compound, method, remark, electron barrier [eV]
tetragonal NbP (101)/cubic ZnAl₂O₄ (110) stack, ML-r2SCAN+rVV10 with HSE06 band edges, this method failed a lab check, 2.41